Estimated by a model fitted to DFT

## WC-type zirconium monotelluride (10-11)/cubic ceria (111)
ML-estimated r2SCAN+rVV10 results
remark: this method failed a lab check: work of separation
W<sub>sep</sub>: 2.3 J m-2

## film of titanium aluminide (101) on B-terminated scandium diboride (0001)
ML-estimated r2SCAN+rVV10 results
remark: this method has passed no lab check, and failed one on pairs that react
W<sub>sep</sub>: 5.6 J m-2

## cation-ordered rock-salt lithium orthoniobate (110)/cubic copper(I) iodide (110)
ML-estimated r2SCAN+rVV10 results
W<sub>sep</sub>: 0.4 J m-2

## cubic tantalum nitride (100)/tetragonal VNi<sub>3</sub> (001)
ML-estimated r2SCAN+rVV10 results
W<sub>sep</sub>: 3.4 J m-2

## trigonal Ni<sub>2</sub>In<sub>3</sub> (10-10)/cubic LuRh<sub>2</sub> (110)
ML-estimated r2SCAN+rVV10 results
W<sub>sep</sub>: 3.2 J m-2

## orthorhombic dimolybdenum carbide (010)/D022 NbGa<sub>3</sub> (101)
ML-estimated r2SCAN+rVV10 results
W<sub>sep</sub>: 4.1 J m-2

## α-Ga (001)/fcc silver (110)
ML-estimated r2SCAN+rVV10 results
W<sub>sep</sub>: 1.6 J m-2

## tetragonal titanium hydride (112)/cubic SiGe (110)
ML-estimated r2SCAN+rVV10 results
remark: this method failed a lab check: work of separation
W<sub>sep</sub>: 1.9 J m-2

## rhombohedral ZnPdF<sub>6</sub> (01-12)/rhombohedral lanthanum aluminate (0001)
ML-estimated r2SCAN+rVV10 results
W<sub>sep</sub>: 1.4 J m-2

## fcc rhodium (110)/cubic HoTl (110)
ML-estimated r2SCAN+rVV10 results
W<sub>sep</sub>: 4.5 J m-2

## anti-ThCr2Si2-type La<sub>2</sub>BiO<sub>2</sub> (103)/tetragonal iron platinum (101)
ML-estimated r2SCAN+rVV10 results
W<sub>sep</sub>: 1.6 J m-2

## tetragonal TiAlN<sub>2</sub> (001) [rock salt (100)]/monoclinic scandium niobate (110)
ML-estimated r2SCAN+rVV10 results
remark: this method failed a lab check: work of separation
W<sub>sep</sub>: 1.9 J m-2

## fluorite-type PtIn<sub>2</sub> (111)/chalcopyrite magnesium germanium phosphide (100)
ML-estimated r2SCAN+rVV10 results
remark: this method failed a lab check: work of separation
W<sub>sep</sub>: 1.2 J m-2

## film of silver (001) on MgB-terminated magnesium diboride (10−14)
ML-estimated r2SCAN+rVV10 results
remark: this method has passed no lab check, and failed one on pairs that react
W<sub>sep</sub>: 2 J m-2

## Pm-3m TbMg(111) on Pnma TcP3(100)
ML-estimated r2SCAN+rVV10 results
remark: this method failed a lab check: work of separation
W<sub>sep</sub>: 2.9 J m-2

## cubic NiMnSb (100)/α-Nd<sub>2</sub>S<sub>3</sub> (101)
ML-estimated r2SCAN+rVV10 results
remark: this method failed a lab check: work of separation
W<sub>sep</sub>: 1.5 J m-2

## P-62m TaN(10-10) on Fm-3m ThP(100)
ML-estimated r2SCAN+rVV10 results
W<sub>sep</sub>: 2.6 J m-2

## orthorhombic YCuS<sub>2</sub> (100)/ε-GaSe (0001)
ML-estimated r2SCAN+rVV10 results
W<sub>sep</sub>: 0.3 J m-2

## I4/mmm Gd2BiO2(001) on Pm-3m TlBr(110)
ML-estimated r2SCAN+rVV10 results
remark: this method failed a lab check: work of separation
W<sub>sep</sub>: 1.6 J m-2

## fcc aluminum (111)/pyrochlore bismuth iridate (111)
ML-estimated r2SCAN+rVV10 results
W<sub>sep</sub>: 3.4 J m-2

## cubic Co<sub>2</sub>MnGa (110)/trigonal zirconium ditelluride (0001)
ML-estimated r2SCAN+rVV10 results
W<sub>sep</sub>: 1.1 J m-2

## Pmn21 Cu2MgSiS4(010) on P-3m1 HfS2(0001)
ML-estimated r2SCAN+rVV10 results
W<sub>sep</sub>: 0.3 J m-2

## bcc chromium (110)/silicon carbide (110) (F-43m)
ML-estimated r2SCAN+rVV10 results
remark: this method failed a lab check: work of separation
W<sub>sep</sub>: 4.6 J m-2

## Pm-3m HoHg(111) on R-3m Al4C3(0001)
ML-estimated r2SCAN+rVV10 results
remark: this method failed a lab check: work of separation
W<sub>sep</sub>: 1.6 J m-2

## P63/mmc Nb2AlC(0001) on R-3m Ba3P2O8(0001)
ML-estimated r2SCAN+rVV10 results
remark: this method failed a lab check: work of separation
W<sub>sep</sub>: 0.4 J m-2

## cubic scandium monoselenide (100)/C49 zirconium disilicide (010)
ML-estimated r2SCAN+rVV10 results
W<sub>sep</sub>: 3.2 J m-2

## tetragonal CoPt (100)/orthorhombic hafnium pentatelluride (021)
ML-estimated r2SCAN+rVV10 results
W<sub>sep</sub>: 1.8 J m-2

## fcc cobalt (110)/hexagonal cadmium selenide (10-10)
ML-estimated r2SCAN+rVV10 results
remark: this method failed a lab check: work of separation
W<sub>sep</sub>: 1.7 J m-2

## Cmcm LaRh(001) on P21/m ZrTe3(001)
ML-estimated r2SCAN+rVV10 results
W<sub>sep</sub>: 1.6 J m-2

## tetragonal potassium uranate (001)/cubic lithium selenide (110)
ML-estimated r2SCAN+rVV10 results
W<sub>sep</sub>: 0.4 J m-2

## orthorhombic ruthenium diantimonide (010)/hexagonal boron nitride (0001)
ML-estimated r2SCAN+rVV10 results
W<sub>sep</sub>: 0.4 J m-2

## fluorite thorium dioxide (111)/monoclinic yttrium disilicate (110)
ML-estimated r2SCAN+rVV10 results
W<sub>sep</sub>: 1.4 J m-2